ML-r2SCAN+rVV10 with HSE06 band edges predicts that F-43m CuBr(110) on I4/mcm SrS2(112) has a valence offset (film less substrate) of -0.25 eV.

ML-r²SCAN gives PdMgO3 (space group P21/c) a bulk modulus of 178 GPa.